Surrogate-model predictions

[ML-r2SCAN+rVV10] BN (110) (F-43m) on ZrO2 (101) (P42/nmc): work of separation per unit area = 1.37 J/m^2
[ML-r2SCAN+rVV10] Al (111) (Fm-3m) on MgPdF6 (0001) (R-3) (remark: this method failed a lab check: work of separation): work of separation per unit area = 4.6 J/m^2
[ML-r2SCAN+rVV10] AlInP2 (112) (P-4m2) [zincblende (110)] on KSmS2 (10-14) (R-3m): work of separation per unit area = 0.65 J/m^2
[ML-r2SCAN+rVV10] YSe (100) (Fm-3m) on YCo5 (0001) (P6/mmm): work of separation per unit area = 2.6 J/m^2
[ML-r2SCAN+rVV10] RuAl (100) (Pm-3m) on PtCoO2 (01-12) (R-3m): work of separation per unit area = 3.31 J/m^2
[ML-r2SCAN+rVV10] RuP2 (101) (Pnnm) on InAs (110) (F-43m): work of separation per unit area = 1.44 J/m^2
[ML-r2SCAN+rVV10] NbRh3 (111) (Pm-3m) on MgCl2 (0001) (P-3m1) (remark: this method failed a lab check: work of separation): work of separation per unit area = 0.39 J/m^2
[ML-r2SCAN+rVV10] ScAl3 (111) (Pm-3m) on Ba2MgWO6 (111) (Fm-3m) (remark: this method failed a lab check: work of separation): work of separation per unit area = 1.79 J/m^2
[ML-r2SCAN+rVV10] Ru7B3 (0001) (P63mc) on K3OI (100) (Pm-3m) (remark: this method failed a lab check: work of separation): work of separation per unit area = 1.81 J/m^2
[ML-r2SCAN+rVV10] CdTe (100) (F-43m) on HfO2 (11-1) (P21/c): work of separation per unit area = 0.47 J/m^2
[ML-r2SCAN+rVV10] Ba2NF (10-14) (R-3m) on Cu3TaSe4 (100) (P-43m): work of separation per unit area = 1.3 J/m^2
[ML-r2SCAN+rVV10] Fm-3m PbSe(111) on C2/c SrGeO3(10-1): work of separation per unit area = 0.43 J/m^2
[ML-r2SCAN+rVV10] Nb3B2 (111) (P4/mbm) on PtSb (10-10) (P63/mmc): work of separation per unit area = 2.69 J/m^2
[ML-r2SCAN+rVV10] SrGeTeO6 (11-20) (P312) on GeO2 (100) (P42/mnm): work of separation per unit area = 0.87 J/m^2
[ML-r2SCAN+rVV10] Pm-3m TaIr3(110) on Pnma SrHfO3(010) (remark: this method failed a lab check: work of separation): work of separation per unit area = 2.61 J/m^2
[ML-r2SCAN+rVV10] Sr(111) on MoSi2(001) (molybdenum disilicide structure) (remark: this method has passed no lab check, and failed one on pairs that react): interface separation energy = 2.23 J/m^2
[ML-r2SCAN+rVV10] I4/mcm Mo5Si3(101) on I4/mmm KAgO(101) (remark: this method failed a lab check: work of separation): work of separation per unit area = 1.78 J/m^2
[ML-r2SCAN+rVV10] P63/mmc AlTi4N3(0001) on P21/c Ba2Bi2O5(100) (remark: this method failed a lab check: work of separation): work of separation per unit area = 2.52 J/m^2
[ML-r2SCAN+rVV10] Nb2C (011) (Pnma) on Nb (110) (Im-3m): work of separation per unit area = 3.58 J/m^2
[ML-r2SCAN+rVV10] PdGa (110) (P213) on Co2FeAl (110) (Fm-3m): work of separation per unit area = 3.49 J/m^2
[ML-r2SCAN+rVV10] Ta6S (001) (C2/c) on Cr (110) (Im-3m): work of separation per unit area = 4.29 J/m^2
[ML-r2SCAN+rVV10] Zr (0001) (P63/mmc) on Hf2S (10-10) (P63/mmc): work of separation per unit area = 3.16 J/m^2
[ML-r2SCAN+rVV10] LuRh2 (110) (Fd-3m) on CrB4 (100) (Pnnm): work of separation per unit area = 4.53 J/m^2
[ML-r2SCAN+rVV10] LaCuOSe (102) (P4/nmm) on Sr2TiO4 (001) (I4/mmm): work of separation per unit area = 0.96 J/m^2
[ML-r2SCAN+rVV10] LiO (10-10) (P63/mmc) on Rb2O (110) (Fm-3m): work of separation per unit area = 0.94 J/m^2
[ML-r2SCAN+rVV10] TiAl (110) (P4/mmm) on Ca (111) (Fm-3m): work of separation per unit area = 1.62 J/m^2
[ML-r2SCAN+rVV10] Pmmn Ag3Sn(001) on P42/mnm Ti2N(110): work of separation per unit area = 3.24 J/m^2
[ML-r2SCAN+rVV10] P-3m1 PtTe2(0001) on R-3m RbHoSe2(11-20) (remark: this method failed a lab check: work of separation): work of separation per unit area = 0.43 J/m^2
[ML-r2SCAN+rVV10] YSb (100) (Fm-3m) on CuAu3 (100) (Pm-3m): work of separation per unit area = 1.93 J/m^2
[ML-r2SCAN+rVV10] TaN (100) (Fm-3m) on GaN (100) (F-43m) (remark: this method failed a lab check: work of separation): work of separation per unit area = 4.46 J/m^2
[ML-r2SCAN+rVV10] Au (110) (Fm-3m) on PrCuS2 (001) (P21/c) (remark: this method failed a lab check: work of separation): work of separation per unit area = 1.13 J/m^2
[ML-r2SCAN+rVV10] ThTe (100) (Pm-3m) on CuInSe2 (101) (I-42d) (remark: this method failed a lab check: work of separation): work of separation per unit area = 2.98 J/m^2